Neural-network predictions for known or invented materials:

1. zirconium monoarsenide–silicon(001) interface: ML-r2SCAN with HSE06 band edges (remark: this method failed a lab check) electron barrier 0.26 eV
2. ditungsten boride–cadmium sulfide (0001) interface: ML-r2SCAN with HSE06 band edges (remark: this method failed a lab check) electron barrier -0.14 eV
3. ZrIr2–silicon(110) interface, with La segregation: ML-r2SCAN with HSE06 band edges (remark: this method failed a lab check) electron barrier 0.50 eV
4. zirconium monoarsenide–AlGaAs2(001) interface: ML-r2SCAN with HSE06 band edges (remark: this method failed a lab check) electron barrier 0.97 eV
5. VZn3–silicon(001) interface: ML-r2SCAN with HSE06 band edges (remark: this method failed a lab check) electron barrier 0.47 eV
6. Hf2Cu on Si(110), with segregated Pd: ML-r2SCAN with HSE06 band edges (remark: this method failed a lab check) electron barrier 0.47 eV
7. Nb6C5–InAlAs2(110) interface: ML-r2SCAN with HSE06 band edges (remark: this method failed a lab check) electron barrier 0.38 eV
8. Nb6C5–6H-SiC(0001) interface: ML-r2SCAN with HSE06 band edges (remark: this method failed a lab check) electron barrier 0.22 eV
9. nickel diantimonide–gallium arsenide (110) interface: ML-r2SCAN with HSE06 band edges (remark: this method failed a lab check) electron barrier 0.77 eV
10. Ta2Co–3C-SiC(110) interface: ML-r2SCAN with HSE06 band edges (remark: this method failed a lab check) electron barrier 0.49 eV
11. YAu–boron arsenide (110) interface: ML-r2SCAN with HSE06 band edges (remark: this method failed a lab check) electron barrier 1.49 eV
12. zirconium monogermanide–gallium nitride (0001) interface: ML-r2SCAN with HSE06 band edges (remark: this method failed a lab check) electron barrier 0.92 eV
13. NbRh3–diamond(111) interface: ML-r2SCAN with HSE06 band edges (remark: this method failed a lab check) electron barrier 4.24 eV
14. Ni5Ga3–aluminum nitride (000-1) interface: ML-r2SCAN with HSE06 band edges (remark: this method failed a lab check) electron barrier 2.96 eV
15. Hf2Au–germanium(001) interface: ML-r2SCAN with HSE06 band edges (remark: this method failed a lab check) electron barrier 0.41 eV
16. strontium monosilicide–zinc sulfide (001) interface: ML-r2SCAN with HSE06 band edges (remark: this method failed a lab check) electron barrier 0.77 eV
17. erbium dihydride–InAlP2(001) interface: ML-r2SCAN with HSE06 band edges (remark: this method failed a lab check; 4f levels left out) electron barrier 0.76 eV
18. nickel antimonide–SiGe(110) interface: ML-r2SCAN with HSE06 band edges (remark: this method failed a lab check) electron barrier 0.73 eV
19. MoPt2Si3–gallium nitride (0001) interface: ML-r2SCAN with HSE06 band edges (remark: this method failed a lab check) electron barrier 0.82 eV
20. Pt7Cu on Si(111), with segregated F: ML-r2SCAN with HSE06 band edges (remark: this method failed a lab check) electron barrier 0.65 eV
21. diplatinum silicide–α-Ga2O3(11-20) interface: ML-r2SCAN with HSE06 band edges (remark: this method failed a lab check) electron barrier 0.68 eV
22. VNi2Ga–silicon(001) interface: ML-r2SCAN with HSE06 band edges (remark: this method failed a lab check) electron barrier 0.45 eV
23. PdSn3 on InGaP2(001): ML-r2SCAN with HSE06 band edges (remark: this method failed a lab check) electron barrier 0.92 eV
24. Zr2Ni–zinc selenide (110) interface: ML-r2SCAN with HSE06 band edges (remark: this method failed a lab check) electron barrier 0.55 eV